This document contains no calculations or measurements, only machine-learned estimates of what each named method would give. Some random noise has been added.

ML-estimated r²SCAN relaxed work of separation (impurity left on the energetically preferred surface) for a film of Y (0001) on HfC (001) with H at a dose of 1.0e15 cm^-2 at the interface (remark: not checked against measurements): about 2.4 J/m^2.
We consider interstitial Li next to interstitial Ti in cubic Sc2O3 (Ia-3), for which the ML-estimated HSE binding energy (positive if they attract) (between neutral defects) is 0.4 eV.
Method: ML-estimated r²SCAN; property: bulk-to-interface segregation energy; structure: an interface between Mo2C (ζ-Fe2N type) and SiGe (001) containing a single Au interstitial (remark: an idealized interface); value: about -2.6 eV.
For the V_{Si}-W_{Si} complex in Si, the E_b for neutral defects (energy cost of separating the pair) at the ML-estimated HSE level of theory is about 2.48 eV.
The ML-estimated HSE data give the incremental binding energy (separate cluster and interstitial minus the combined complex, all neutral) for a single Au interstitial trapped by the In2V complex in diamond cubic Si (Fd-3m, cubic) as 4.22 eV.
The neutral-state binding energy obtained with ML-estimated HSE for the first-neighbour pair formed by one Ru atom in place of a host W atom and Cr on the W sublattice in ML WSe2 is about 1.16 eV.
We consider a film of Na (110) on polar orthorhombic hafnia-structured ZrO2 (210) with O at 2.6 atoms per nm² at the interface (remark: this method failed a lab check: a work of adhesion's change between two substrates), for which the ML-estimated r2SCAN+rVV10 work of separation after relaxation is 1.9 J/m^2.
Within the ML-estimated r2SCAN+rVV10 approximation, the work of separation (relaxed, with the impurity staying on whichever surface gives the lower energy) for Pt (111) deposited over 12.2 atoms/nm² of Si on LiNbO3 (11-20) (remark: this method failed a lab check: a work of adhesion's change between two substrates) takes the value 1.1 J/m^2.
At the ML-estimated r²SCAN level, the segregation energy (final minus initial energy as the dopant leaves the semiconductor interior for the best interface site) for a single Zr interstitial where ZrGe meets SiGe (001) (remark: an idealized interface) is -3.09 eV.
